Neural-network predictions for real and hypothetical materials (not first-principles results).

With ML-r2SCAN meta-GGA, we obtain for Ag$_{4}$Au$_{4}$In (space group C2/m) an estimated energy gap of 0.00 eV.
Calculations on Y$_{3}$RuSb$_{4}$ (space group I4mm) with ML-r²SCAN+rVV10 yield an estimated energy gap of 0.00 eV.
Calculations on W$_{3}$NiSi$_{8}$ (space group Cmmm) with ML-r2SCAN meta-GGA yield an estimated energy gap of 0.00 eV.
With ML-r2SCAN meta-GGA, we obtain for ZnGa$_{2}$SiO$_{6}$ (space group P$\bar{1}$) an estimated energy gap of 3.39 eV.
Calculations on Sb4OSe3Br4 (space group P1) with ML-r2SCAN meta-GGA yield an estimated energy gap of 1.80 eV.
Calculations on BaZnGe (space group P$\bar{6}$m2) with ML-DFT (PBEsol) yield an estimated energy gap of 0.00 eV.
With ML-r2SCAN meta-GGA, we obtain for Sc$_{2}$CoGe$_{2}$ (space group I4$_{1}$/amd) an estimated energy gap of 0.00 eV.
Calculations on Ca₂SrAsBr₃ (space group No. 69) with ML-r²SCAN+rVV10 yield an estimated energy gap of 1.97 eV.
Calculations on CrMo$_{4}$Ni$_{4}$P$_{4}$ (space group I4/m) with ML-r2SCAN meta-GGA yield an estimated energy gap of 0.00 eV.
Calculations on ZrHf$_{2}$Al$_{2}$C$_{2}$ (space group P6$_{3}$/mmc) with ML-r2SCAN meta-GGA yield an estimated energy gap of 0.00 eV.
With ML-r2SCAN meta-GGA, we obtain for K$_{2}$NaAlAs$_{2}$ (space group Ibam) an estimated energy gap of 1.77 eV.
With ML-r²SCAN+U, we obtain for Ag$_{2}$NiPaO$_{6}$ (space group C2/m) an estimated energy gap of 0.11 eV.